{"formula": "Na2ZrOsO6", "sg": "Fm-3m", "xc": "ML-r2SCAN", "predicted band-gap energy (incl. SOC) [eV]": 0.0}
{"formula": "Ta3Zr5", "sg": "P4/mmm", "xc": "ML-r2SCAN", "S-wave velocity VS [km/s]": 1.9}
{"formula": "BaPtAuFe5", "sg": "Imm2", "xc": "ML-r2SCAN", "C66 [GPa]": 42}
{"formula": "K5Pr4Si4O16F", "sg": "I-4", "xc": "ML-r2SCAN", "maximum d33 over all directions [pC/N]": 1}
{"formula": "ZrFe6Ge6", "sg": "P6/mmm", "xc": "ML-r2SCAN", "largest phonon DOS gap [cm⁻¹]": 0}
{"formula": "C12H8BrFO", "sg": "Cc", "xc": "ML-r²SCAN+rVV10 shifted to the HSE06 gap", "predicted optical absorption onset relative to Eg [eV]": 0.05}
{"formula": "La2Al3AgGa4", "sg": "P-4m2", "xc": "ML-r2SCAN", "lowest plasma frequency ωp [eV]": 2.1}
{"formula": "NaLiP2O6", "sg": "C2/c", "xc": "ML-r2SCAN", "VB1–VB2 splitting [eV]": 0.01}
{"formula": "Sr2SnS3F2", "sg": "Pnma", "xc": "ML-r2SCAN", "h⁺ polaron binding energy [meV]": 139}
{"formula": "ZnInHfS3", "sg": "P2_1/m", "xc": "ML-r2SCAN", "maximum ρλ over the transport axes [×10⁻¹⁶ Ω m²]": 312}
{"formula": "Sc4HfAg5", "sg": "P4/mmm", "xc": "ML-r2SCAN", "maximum ρλ over the transport axes [×10⁻¹⁶ Ω m²]": 16}
{"formula": "Mg15Co4Rh2Cl3", "sg": "Pmma", "xc": "ML-r2SCAN", "avg. Im ε_inter for λ from 800 to 2500 nm": 28}